Machine-learning estimates, not calculations

[estimated r2SCAN+rVV10] cubic BaNbO3(100)/hexagonal WN(10-10): work of interfacial separation = 2.4 J m⁻²
[estimated r2SCAN+rVV10] hexagonal MnBi(10-10)/hexagonal MgB2(10-10): work of interfacial separation = 2.4 J m⁻²
[estimated r2SCAN+rVV10] Pnma PtGe(001) on Fm-3m MgSe(100) (remark: this method failed a lab check: work of separation): work of interfacial separation = 0.6 J m⁻²
[estimated r2SCAN+rVV10] hexagonal NbSe2(0001)/trigonal SrMg2N2(10-11) (remark: this method failed a lab check: work of separation): work of interfacial separation = 0.8 J m⁻²
[estimated r2SCAN+rVV10] P6/mmm AlB2(10-11) on Pm-3m SmRh(111): work of interfacial separation = 3.4 J m⁻²
[estimated r2SCAN+rVV10] CuZn(110) in contact with Si-ended Ti3SiC2(0001) (remark: this method has passed no lab check, and failed one on pairs that react): work of separation (WoS) = 2.7 J m⁻²
[estimated r2SCAN+rVV10] C15 LuIr2(111)/trigonal Ta2C(0001): work of interfacial separation = 5.9 J m⁻²
[estimated r2SCAN+rVV10] orthorhombic antiperovskite Ba3GeO(010)/cubic RbI(110): work of interfacial separation = 0.5 J m⁻²
[estimated r2SCAN+rVV10] Co(0001) on CaWO4(001) (scheelite structure) (remark: this method failed a lab check: a work of adhesion's change between two substrates): work of separation (WoS) = 1 J m⁻²
[estimated r2SCAN+rVV10] hexagonal MgB2(10-11)/L12 ScRh3(110): work of interfacial separation = 3.9 J m⁻²
[estimated r2SCAN+rVV10] Au(001) in contact with GaPO4(01−12) (remark: this method failed a lab check: a work of adhesion's change between two substrates): work of separation (WoS) = 0.6 J m⁻²
[estimated r2SCAN+rVV10] tetragonal TaMoN(001)/trigonal HfS2(0001) (remark: this method failed a lab check: work of separation): work of interfacial separation = 1.1 J m⁻²